Formula, Space group, Case, Method, γ_surf [J/m2]
(10-11) Sc5PTe4 surface, "P-6m2, No. 187", -, ML-DFT (PBEsol), 0.85
Sr2CaP2, Pnma, (010) surface, ML-r2SCAN meta-GGA, 0.72
(100) In3HgAsSe4 surface, "P1, No. 1", -, ML-r2SCAN+rVV10, 0.53
(01-13) Sr8Si3Ni9Au4 surface, "P3m1, No. 156", -, ML-r2SCAN meta-GGA, 0.86